Learned estimates of DFT results for real and hypothetical materials

Si0.91Al0.09O0.637N0.879 glass by ML-r2SCAN+rVV10 (remark: a learned potential made the glass) -> E_form -1.78 eV atom⁻¹